These calculated values have been blurred a little, so none is exact

## monoclinic hafnia in P21/c, no. 14, Li_i-N_O pair
approximate DFT-HSE06 results
remark: N_O–Li_i(+5) may not be converged
binding energy of the complex for N_O^{••••} + Li_i^{•} → (N_O–Li_i)^{•••••} (energy released on pairing): -0.41 eV